Surrogate-model predictions

[surrogate HSE06] 4H-SiC, Al on C's site next to Mo on Si's site: pair binding energy at total charge 0 = 1.44 eV